Estimated by a model fitted to DFT

Crystal; Space group; System; Theory; Migration barrier [eV]
wurtzite AlN; P63mc, no. 186; S interstitial migration, charge state +2; ML-predicted DFT-r2SCAN; 1.54
MgO; Fm-3m; Cu migration by the vacancy mechanism, rock-salt, on Mg's site, paired with a vacancy of Mg, charge -3; ML-predicted DFT-r2SCAN; 1.82